Learned estimates of DFT results for possibly hypothetical materials.

formula; method; remark; work of separation [J/m^2]
Ir(111) on YPO4(100) (zircon structure); ML-r²SCAN+rVV10; this method failed a lab check; 0.84
Cd (0001) on LaPO4 (001); ML-r²SCAN+rVV10; this method failed a lab check; 0.45